Estimated by a model fitted to DFT

[ML-predicted r²SCAN+rVV10] L12 ThRh₃(100)/cubic AlAs(100) junction (remark: this method failed a lab check: work of separation): work of separation (WoS) = 4.18 J/m^2
[ML-predicted r²SCAN+rVV10] rhombohedral Bi(01-12)/cubic Ir(100) junction: work of separation (WoS) = 3.22 J/m^2
[ML-predicted r²SCAN+rVV10] hexagonal Tm(0001)/orthorhombic Pd₃Te₂(110) junction: work of separation (WoS) = 3.51 J/m^2
[ML-predicted r²SCAN+rVV10] P63mc Ru7B3(11-20) on Pm-3n V3Si(110): work of separation (WoS) = 6.33 J/m^2
[ML-predicted r²SCAN+rVV10] Fm-3m CoSi2(111) on Pm-3m TbZn(111): work of separation (WoS) = 3.02 J/m^2
[ML-predicted r²SCAN+rVV10] hexagonal Co(10-11)/tetragonal RbAlF₄(001) junction (remark: this method failed a lab check: work of separation): work of separation (WoS) = 0.17 J/m^2
[ML-predicted r²SCAN+rVV10] monoclinic Pd₅B₂(100)/rhombohedral MgPdF₆(0001) junction (remark: this method failed a lab check: work of separation): work of separation (WoS) = 2.2 J/m^2
[ML-predicted r²SCAN+rVV10] hexagonal MoC(11-20)/MoSi2-type TaNi₂(112) junction: work of separation (WoS) = 4.5 J/m^2
[ML-predicted r²SCAN+rVV10] hexagonal TiSe(10-10)/tetragonal CaO₂(001) junction (remark: this method failed a lab check: work of separation): work of separation (WoS) = 0.41 J/m^2
[ML-predicted r²SCAN+rVV10] cubic CuCl(100)/cubic CaF₂(110) junction: work of separation (WoS) = 0.52 J/m^2
[ML-predicted r²SCAN+rVV10] MoSi2-type TaNi₂(001)/cubic SrHg(100) junction: work of separation (WoS) = 2.54 J/m^2
[ML-predicted r²SCAN+rVV10] I4/mcm Fe2B(101) on C2/m CoGe(110): work of separation (WoS) = 3.65 J/m^2
[ML-predicted r²SCAN+rVV10] hexagonal V₂AlC(0001)/cubic RuAl(110) junction: work of separation (WoS) = 5.25 J/m^2
[ML-predicted r²SCAN+rVV10] K(110) on O-terminated PtCoO₂(0001) (remark: this method has passed no lab check, and failed one on pairs that react): interfacial cleavage energy = 2.74 J/m^2
[ML-predicted r²SCAN+rVV10] Pd(111) on C54-type TiSi₂(111) (remark: this method has passed no lab check, and failed one on pairs that react): interfacial cleavage energy = 3.97 J/m^2
[ML-predicted r²SCAN+rVV10] Ir(001) on TiSi(210) (remark: this method has passed no lab check, and failed one on pairs that react): interfacial cleavage energy = 5.17 J/m^2